Surrogate-model predictions for real and hypothetical materials:

[ML-HSE06 + spin-orbit coupling] InxAl1−xP (x = 0.125)/In0.5Al0.0625Ga0.4375As0.3125P0.6875, strained to InP (001) (remark: this method failed a lab check): electron barrier from the first layer into the second = 0.03 eV